{"formula": "BaTiO3/K0.5Na0.5NbO3 on PbSnO3(001)", "xc": "an ML model of a dielectric-dependent hybrid with spin–orbit coupling", "remark": "this method failed a lab check", "CBO (K0.5Na0.5NbO3 − BaTiO3) [eV]": -0.31}